The numbers that follow are not calculations or measurements: all are machine-learned estimates of what the specified method would give. Some random noise has been added.

In the case of a substitutional Cd dopant next to a substitutional Sn dopant ($\mathrm{Cd_{Si}}$–$\mathrm{Sn_{Si}}$) in Si-I, the binding energy (> 0 is attractive) for neutral defects from ML-predicted HSE is 0.4 eV.
Method: ML-predicted r²SCAN; property: interfacial segregation energy (energy at the preferred interface site, taking the semiconductor interior as zero); structure: a substitutional P atom at the junction of Pt₃Si (cementite type) and Ge (111) (remark: an idealized interface); value: about -0.81 eV.
The pair binding energy (positive if bound) for neutral pair from neutral constituents for the Cl-Cl pair (Cl_O–Cl_O) in quartz-type germania, according to ML-predicted HSE, is about -0.3 eV.
Note on a single Ge4V defect in diamond cubic silicon (Fd-3m) with Ag at an interstitial site attached (remark: all defects neutral): interstitial trapping energy with ML-predicted HSE is 3.7 eV.
At the ML-predicted HSE level, the binding energy (isolated defects minus complex) for neutral defects for Ga on Ce's site next to interstitial Li in ceria (CeO2) (Fm-3m) is 2.28 eV.
The ML-predicted HSE value of the interstitial trapping energy for one Mo atom in an interstitial position trapped by a single CV defect in diamond-cubic Ge (Fd-3m) (remark: all defects neutral) is 4.56 eV.
Checked the ML-predicted HSE binding energy of the complex for neutral pair from neutral constituents (energy cost of separating the pair) for Pt on Si's site next to interstitial vanadium in beta-Si3N4 (P63/m) and got about 5.93 eV.
With ML-predicted HSE, the binding energy of the complex for neutral pair from neutral constituents (positive = bound) for the carbon–molybdenum complex (C_As–Moᵢ) in zinc-blende boron arsenide is about 2.17 eV.
For the Mo–P complex (Mo_i–P_O) in bixbyite In2O3 (Ia-3, #206), the ML-predicted HSE E_bind for neutral pair from neutral constituents (energy cost of separating the pair) is 2.1 eV.
Evaluating the E$_b$ for neutral pair from neutral constituents (energy cost of separating the pair) for the Ni$_{Ge}$–Cr$_{i}$ complex in zinc-blende SiGe (an ordered alloy) with ML-predicted HSE gives 1.7 eV.
ML-predicted HSE Eb for neutral pair from neutral constituents (positive = bound) for the gold-zirconium pair (Au_Ge–Zr_Si) in zinc blende Si0.5Ge0.5 (alloy with ordered site occupancy): 1.3 eV.
For a single As atom replacing Te in the first coordination shell of a vacancy on the Mo sublattice in single-layer MoTe₂ (remark: all defects neutral), ML-predicted HSE gives the binding energy as 0.61 eV.
